Machine-learned estimates follow: all values approximate what the named method would give, and none is a calculation or measurement. Some random noise has been added.

Method: surrogate r2SCAN; property: dopant segregation energy (best interface site relative to the semiconductor interior, negative if the interface is preferred); structure: a single Ag interstitial at the buried interface of HfGe2 (C49)-covered Ge(001) (remark: an idealized interface); value: -1.85 eV.
Question: For Sc3Si5 (AlB2 type with ordered vacancies) on SiGe(110) with the Be_Si substitutional defect at the interface (remark: an idealized interface), what is the interface segregation energy in surrogate r2SCAN? Answer: -1.7 eV.
For the YSi/SiGe(110) heterointerface hosting one Li atom in an interstitial position (remark: an idealized interface), the bulk-to-interface transfer energy (dopant energy at the best interface site minus that in the semiconductor) at the surrogate r2SCAN level of theory is -0.64 eV.
For the dopant segregation energy (best interface site relative to the semiconductor interior, negative if the interface is preferred) of a single Cu interstitial where Cu (fcc) meets Si(111) (remark: an idealized interface), surrogate r2SCAN yields -1.04 eV.
For a single Mo interstitial where Eu meets SiGe(001) (remark: an idealized interface), the segregation energy (best interface site versus semiconductor bulk, negative values favour pile-up) expected from surrogate r2SCAN is about -2.4 eV.
Checked the surrogate r2SCAN interface segregation energy for one N atom in an interstitial position at the buried interface of NiAl-covered Si(110) (remark: an idealized interface) and got about -2.4 eV.
Method: surrogate r2SCAN; property: interface segregation energy; structure: S on a host lattice site at the junction of Y and Si(110) (remark: an idealized interface); value: -2.4 eV.
Our surrogate r2SCAN estimate of the dopant segregation energy for an interface between NiGa and SiGe(001) containing the Co_i defect (remark: an idealized interface) is -2.0 eV.
Going by surrogate r2SCAN, the segregation energy per dopant atom for one Nb atom in an interstitial position at an interface site in the V3Si/Ge(001) stack (remark: an idealized interface) should be -3.09 eV.
Surrogate r2SCAN | Bi on a host lattice site at the plane of contact between amorphous Ho2Si2O7 and Si(001) (remark: an idealized interface; a learned potential made the glass) | segregation energy (minimum dopant energy over interface sites minus its energy within the semiconductor) | -1.03 eV
Note that the surrogate r2SCAN interfacial dopant segregation energy for the B interstitial at the interface of amorphous Zn0.7Zr0.3O1.3 on Si(001) (remark: an idealized interface; a learned potential made the glass) is about -2.81 eV.
[surrogate r2SCAN] The segregation energy per dopant atom for the As-on-Si substitution at the junction of amorphous Y0.9Hf0.1O1.55 and SiGe3(001) (remark: an idealized interface; a learned potential made the glass) is about -0.7 eV.
Based on surrogate r2SCAN, the segregation energy (energy change on moving the dopant from inside the semiconductor to its most stable interface site) for interstitial Ni at the boundary between Si(111) and a film of Ti3Ga (relaxed from COD 1523233) (remark: an idealized interface) is estimated at -1.2 eV.
Question: For one P atom in place of a host Si atom at an interface site in the TiSi/SiGe(001) stack (remark: an idealized interface), what is the minimum segregation energy (interface minus semiconductor interior, at the most favourable site) in surrogate r2SCAN? Answer: about -1.9 eV.
Turning to substitutional Se sitting between the Pd2Ge film and the Si(111) surface (remark: an idealized interface), the surrogate r2SCAN interfacial dopant segregation energy amounts to -1.7 eV.
Note that the surrogate r2SCAN segregation energy (final minus initial energy as the dopant leaves the semiconductor interior for the best interface site) for the Pt interstitial at the interface of SiGe(001) with an overlayer of Ni3Si (remark: an idealized interface) is -2.07 eV.
For the segregation energy (best interface site versus semiconductor bulk, negative values favour pile-up) of Be on the Si sublattice in the interfacial region of Pd/Si(110) (remark: an idealized interface), surrogate r2SCAN yields -2.1 eV.
For the Ge_Si substitutional defect sitting between the BeAu film and the Si(111) surface (remark: an idealized interface), the best-site segregation energy (interface minus semiconductor interior) at the surrogate r2SCAN level of theory is 0.0 eV.
